Machine-learning estimates, not calculations

{"compound": "polar orthorhombic HfO2", "system": "first-neighbour pair formed by the Ti-on-Hf substitution and Nb on the Hf sublattice", "method": "ML-HSE06", "reaction energy gain for Nb_Hf(-2) + Ti_Hf(-2) → Nb_Hf–Ti_Hf(-4) [eV]": -0.34}